Formula	Space group	System	Functional	Remark	Result
TaAu2Zn3	P4/mmm	-	ML-DFT (r2SCAN)	probably metallic, and in good metals electrons carry most of the heat	amorphous limit of the lattice thermal conductivity 0.655 W m-1 K-1
triclinic Mn2P3SeS9O3	P1	calculated at 300 K	ML-r2SCAN+rVV10	-	heat capacity at constant volume (Cv) 1.62 MJ/(m³ K)
orthorhombic cadmium gallium sulfide CdGa2S2	Pbca	-	ML-r2SCAN+rVV10	-	volume 22.1 Å³ per atom
monoclinic LiCuBe6Al intermetallic	P21/c	-	ML-DFT (r2SCAN)	-	visible light transmission (VLT) through a 10 nm film 24.2 %